NiPSe2 [Pna2_1, #33]
functional: ML-r²SCAN shifted to the HSE06 gap
refractive index n in the crystallographic c direction at λ = 589 nm: 3.99

K2Al2As2O7 [P-3m1, #164]
functional: ML-DFT-r2SCAN
mh* (DOS): 15.9 m_0